Surrogate-model predictions

At the estimated r²SCAN+rVV10 level, Ta(110) grown on NdGa₂(0001) shows a W_sep of 3.5 J/m^2.

According to estimated r²SCAN+rVV10, Ti₃B₄(001) grown on SrAgP(101̄2) (remark: this method failed a lab check: work of separation) has a W_sep of 1.9 J/m^2.

According to estimated r²SCAN+rVV10, K₂S(110) grown on rhombohedral LaAlO₃(112̄0) has a W_sep of 0.8 J/m^2.

At the estimated r²SCAN+rVV10 level, Cmcm SrSn(111) on Im-3m W(111) shows a W_sep of 2.2 J/m^2.

At the estimated r²SCAN+rVV10 level, Al(001)/Ti-terminated Ti₂GaC(0001) (211 MAX structure) (remark: this method has passed no lab check, and failed one on pairs that react) shows a W_sep of 4.1 J/m^2.

At the estimated r²SCAN+rVV10 level, Fd-3m PrPt2(100) on F-43m ZnSe(110) (remark: this method failed a lab check: work of separation) shows a W_sep of 1.6 J/m^2.

At the estimated r²SCAN+rVV10 level, Sn(100) grown on KAs(010) (remark: this method failed a lab check: work of separation) shows a W_sep of 0.3 J/m^2.

According to estimated r²SCAN+rVV10, Te(101̄0) grown on Zn₂SnO₄(100) [spinel (110)] has a W_sep of 0.7 J/m^2.

At the estimated r²SCAN+rVV10 level, PdCoO₂(011̄2) grown on cubic GeTe(100) (remark: this method failed a lab check: work of separation) shows a W_sep of 1.1 J/m^2.

At the estimated r²SCAN+rVV10 level, Ag(110) grown on Th₃P₄(110) (remark: this method failed a lab check: work of separation) shows a W_sep of 1.5 J/m^2.

According to estimated r²SCAN+rVV10, VH₂(111) grown on BaAg₂(011) has a W_sep of 1.2 J/m^2.

According to estimated r²SCAN+rVV10, Ti₃InN(111) grown on orthorhombic BiVO₄(001) (remark: this method failed a lab check: work of separation) has a W_sep of 3 J/m^2.

According to estimated r²SCAN+rVV10, TaSi₂(0001) grown on MnPt(001) has a W_sep of 4 J/m^2.

According to estimated r²SCAN+rVV10, HfTe₂(0001) grown on Ti₃Se₄(101̄0) has a W_sep of 0.8 J/m^2.

At the estimated r²SCAN+rVV10 level, Bi(011̄2) grown on PbClF(001) (remark: this method failed a lab check: work of separation) shows a W_sep of 0.2 J/m^2.

According to estimated r²SCAN+rVV10, Ag₂F(011̄1) grown on RuSe₂(100) (remark: this method failed a lab check: work of separation) has a W_sep of 1 J/m^2.

At the estimated r²SCAN+rVV10 level, hexagonal Co(0001) grown on Na₂Te(111) (remark: this method failed a lab check: work of separation) shows a W_sep of 0.6 J/m^2.

According to estimated r²SCAN+rVV10, Al(110) grown on Ru₅Si₃(110) has a W_sep of 4.3 J/m^2.

At the estimated r²SCAN+rVV10 level, Bi₂MgO₆(100) grown on Li₂ZrF₆(101̄0) shows a W_sep of 0.6 J/m^2.

At the estimated r²SCAN+rVV10 level, Ti₂AlN(0001) grown on Li₂O(111) (remark: this method failed a lab check: work of separation) shows a W_sep of 0.8 J/m^2.

According to estimated r²SCAN+rVV10, RuB₂(110) grown on Zr₅Al₃C(101̄0) has a W_sep of 4.1 J/m^2.

At the estimated r²SCAN+rVV10 level, Tl(0001)/AlN(112̄0) (wurtzite structure) (remark: this method failed its lab check) shows a W_sep of 0.7 J/m^2.

At the estimated r²SCAN+rVV10 level, CsICl₂(112̄0) grown on Ge(111) shows a W_sep of 0.9 J/m^2.

At the estimated r²SCAN+rVV10 level, Ru(0001) grown on BaMg₂Sb₂(0001) (remark: this method failed a lab check: work of separation) shows a W_sep of 2.3 J/m^2.